{"formula": "orthorhombic SnCdSeS", "sg": "I212121, #24", "xc": "ML-r2SCAN meta-GGA", "mass density [g/cm3]": 5.0}